Learned estimates of DFT results for real and hypothetical materials.

[ML-r2SCAN+rVV10] P (space group R-3m), dilute Ti solute: heat of solution from its element = -0.7 eV